Surrogate-model predictions

| formula | method | remark | result |
|---|---|---|---|
| film of Nb2AlC(0001) on hexagonal YSi2(10-11) | ML-r2SCAN+rVV10 | - | work of separation (WoS) 3.79 J/m2 |
| Bi(0001) on MoC(10−10) (tungsten carbide structure) | ML-r2SCAN+rVV10 | this method has passed no lab check, and failed one on pairs that react | interfacial cleavage energy 0.89 J/m2 |
| film of Zr(0001) on WSi2(001) | ML-r2SCAN+rVV10 | - | work of separation (WoS) 4.44 J/m2 |
| film of tetragonal MoO2(001) on KF(100) | ML-r2SCAN+rVV10 | this method failed a lab check: work of separation | work of separation (WoS) 0.72 J/m2 |
| P63/mcm Ti5Si3(10-10) on I-42m Cu2ZnGeS4(001) | ML-r2SCAN+rVV10 | this method failed a lab check: work of separation | work of separation (WoS) 2.93 J/m2 |
| film of Ti3AlC(110) on TiAl3(001) | ML-r2SCAN+rVV10 | - | work of separation (WoS) 3.64 J/m2 |
| film of LaCu2(0001) on TbTe(100) | ML-r2SCAN+rVV10 | - | work of separation (WoS) 1.43 J/m2 |
| film of BaNiO3(10-10) on KErS2(10-14) | ML-r2SCAN+rVV10 | - | work of separation (WoS) 0.59 J/m2 |